GaMnNiV (P-43m) by ML-r²SCAN -> shear modulus 73 GPa
GeMg2P4Sn (I-4), tin-site vanadium by ML-HSE (remark: further charges may be stable) -> (1-/0) thermodynamic transition level above the valence band edge 0.78 eV
P63/mmc PdTe(10-10) on Pnma YScO3(110) by ML-r2SCAN+rVV10 with HSE06 band edges (remark: this method failed a lab check) -> Schottky barrier to the conduction band 3.71 eV
ordered AgI0.8Cl0.2 (R3m) by ML-r²SCAN -> shear modulus 4.85 GPa
InO3Sr (P212121) by ML-r2SCAN+U -> shear modulus 45.1 GPa
Ibam SiSe2(010) on P4/mmm K2PdCl4(201) by ML-r2SCAN+rVV10 (remark: this method failed a lab check) -> work of interfacial separation 0.17 J m-2
N3OZr3 (I-43m) by ML-r²SCAN -> bulk modulus 209 GPa
Li2MgN2Zn (R3m), nitrogen-site oxygen (O_{N}) by ML-DD-RSH-CAM (remark: further charges may be stable) -> (0/1+) thermodynamic transition level above the valence band edge 3.04 eV
SrCN2 (01-12) [R-3m]/Si (111) [Fd-3m] stack by ML-r2SCAN+rVV10 with HSE06 band edges -> valence band step from Si to SrCN2 -2.61 eV
HfO2 with a NbAu metal gate by ML-r²SCAN (remark: a learned potential made the glass) -> unrelaxed work of adhesion 1.50 J m-2
INdO (P4/nmm), oxygen vacancy (V_{O}), in the growth limit that most favours this defect by ML-r2SCAN with HSE06 band edges (remark: further charges may be stable) -> midgap formation energy -0.49 eV
OSn2Te (R-3m) by ML-r2SCAN+rVV10 -> bulk modulus 59 GPa
C8H14N2O5 (Cc), at 300 K by ML-r2SCAN+rVV10 -> lattice thermal conductivity κ_pure of isotopically pure material 1.41 W m⁻¹ K⁻¹
AsAu2CuS4 (010) (Pc) by ML-r2SCAN+rVV10 -> ionization potential 5.45 eV
Ag4O19Ru6 (P63/mmc) by ML-r²SCAN -> bulk modulus 142 GPa
amorphous Mg74Zr17Co9 oxide by ML-r²SCAN (remark: a learned potential made the glass) -> dielectric constant κ (static) 13.4
AlBaF2GaO3 (P21/m), oxygen antisite on the fluorine site (O_{F}) by ML-r2SCAN with HSE06 band edges (remark: further charges may be stable) -> (1-/0) thermodynamic transition level above the valence band edge 1.84 eV
Y3ScMo2O12 (P-1) by ML-r²SCAN -> direction-averaged phonon thermal conductivity of the isotopically pure crystal at 300 K from the Boltzmann transport equation with r2SCAN 2.19 W m⁻¹ K⁻¹
SiO2/HfO2 (amorphous, oxide dipole layer with Be/Ce = 50/50) by ML-r²SCAN (remark: a learned potential made the glass; this method failed a lab check; the HfO2 is largely crystalline) -> ΔV_T -0.318 V
BiS4Tl5 (Cmc21) by ML-HSE -> electronic contribution to the dielectric constant 9.7
IPSrZn (Pnma), absolute temperature 300 K by ML-r²SCAN -> lattice thermal conductivity κ_pure of isotopically pure material 1.07 W m⁻¹ K⁻¹
Ca14Ga11N6 (110) (Pmmn) by ML-r2SCAN+rVV10 -> vacuum work function 3.08 eV
Rb2NaCeCl6 (Fddd) by ML-r2SCAN+rVV10 -> hole eff. mass 48 m₀
C2Hf3Si (P63/mmc), Hf_C–C_Hf double antisite, charge: 0 by ML-r²SCAN -> formation energy of a close antisite pair 9.62 eV